Within ML-DFT-r2SCAN, Ga and V on each other's sites in VGa$_2$ in I4/mmm, no. 139 (charge: 0) is found to have a site-exchange energy for two neighboring atoms of 2.1 eV. amorphous Mo-H (6 at.% H, balance Mo, mass density 3.118 g cm⁻³) was studied in ML-r2SCAN+rVV10 (remark: a learned potential made the glass), where its energy of formation equals 0.5 eV per atom. Within ML-r2SCAN+D3, amorphous Sb-Ge-Si-S (32 at.% Ge, 15 at.% Si and 15 at.% S, balance Sb) (remark: a learned potential made the glass) is found to have a ΔE$_f$ of 0.0 eV per atom. Within ML-DFT-HSE06, KInCoP$_2$ in P3m1, no. 156 is found to have a predicted band gap of 1.1 eV. The (001) surface of CaZnO2 in Cmcm (from the bulk band edges) was studied in ML-DFT-HSE06, where its E$_{vac}$ − E$_{VBM}$ equals 6.0 eV. Within ML-r2SCAN+D4, BiO(ClO$_3$) in Aem2, no. 39 is found to have a bulk modulus of 43 GPa. Within ML-r2SCAN+rVV10, amorphous germanium aluminum gallium oxide (Ge$_{0.44}$Al$_{0.31}$Ga$_{0.25}$O$_{1.72}$) (remark: a learned potential made the glass) is found to have an E of 95 GPa. Within ML-r2SCAN+rVV10, Ho$_2$PdSb$_4$ in P$\bar{4}$m2, no. 115 is found to have a bulk modulus of 79 GPa. The (100) facet of Pd$_2$SnIn in Fm$\bar{3}$m, no. 225 was studied in ML-DFT-r2SCAN, where its workfunction equals 4.4 eV. Carbon replacing selenium (C$_{\mathrm{Se}}$) in BaLaAuSeS$_2$ in Cmcm, no. 63 was studied in ML-DD-RSH-CAM (remark: further charges may be stable), where its (0/-) thermodynamic transition level above the valence band edge equals 1.6 eV. Within ML-DFT-HSE06, a niobium self-interstitial (Nb$_{\mathrm{i}}$) in InNbO$_4$ in C2/m, no. 12 (remark: further charges may be stable) is found to have a (+/0) thermodynamic transition level above the valence band edge of 4.1 eV. Within ML-r2SCAN+rVV10, cubic NiAl(110)/tetragonal La$_2$BiO$_2$(101), lattice match 2 (remark: this method failed a lab check) is found to have an ideal work of separation (W$_{sep}$) of 1.2 J/m^2. the β-Al$_{1.25}$In$_{0.5}$Ga$_{0.25}$O$_3$/β-Ga$_{0.75}$Al$_{1.25}$O$_3$ heterojunction, strained to β-Al$_{0.75}$In$_{0.25}$GaO$_3$ (010) was studied in an ML model of a dielectric-dependent hybrid + spin-orbit coupling (remark: this method failed a lab check), where its barrier height for holes going from the first layer to the second layer equals -0.1 eV. YIr$_2$ on an AlSb(110) substrate was studied in ML-r2SCAN with HSE06 band edges (remark: this method failed a lab check), where its n-type barrier height equals 0.8 eV. Au$_3$AgIn in Cmcm, no. 63 was studied in ML-DFT-r2SCAN, where its formation energy per atom equals -0.1 eV per atom. Nitrogen replacing tellurium (N$_{\mathrm{Te}}$) in BaSr$_2$CaTe$_4$ in P2/m, no. 10 was studied in an ML model of the study of a defect (r2SCAN+rVV10, against HSE06's band edges, with one trapped carrier's self-interaction removed) (remark: further charges may be stable), where its mid-gap defect formation energy in the most favourable chemical-potential limit equals 2.4 eV. Within ML-r2SCAN+rVV10, BaSrSi$_5$N$_8$ in Pccn, no. 56 is found to have a G-modulus of 104 GPa. Within ML-DFT-r2SCAN, the (001) facet of Pt$_3$Sn$_4$ in C2/m, no. 12 is found to have a workfunction of 4.4 eV. V(110) on ZnGa2O4(001) (spinel structure) was studied in ML-r2SCAN+rVV10 (remark: this method failed a lab check), where its separation work equals 2.5 J/m^2. amorphous Al$_{26.4}$La$_{14.2}$O$_{56.4}$N$_3$ was studied in ML-r2SCAN+rVV10 (remark: a learned potential made the glass), where its E equals 105 GPa. Within ML-DFT-r2SCAN, Sc$_5$Sn$_2$ in C2/c, no. 15 is found to have a predicted band gap of 0.0 eV. Within ML-DFT-r2SCAN, Nb$_2$AuIn in I4/mmm, no. 139 is found to have a formation energy per atom of -0.2 eV per atom. Mg$_3$Sc$_2$V$_3$Zn$_9$ in P1, no. 1 was studied in ML-r2SCAN+rVV10, from the Fermi surface, where its average plasma frequency equals 2.1 eV. Sr$_3$Si$_2$O$_7$ in I4/mmm, no. 139 (carriers: electrons) was studied in ML-HSE06 with spin-orbit coupling where it matters, over all directions, where its electron band mass equals 0.5 m₀.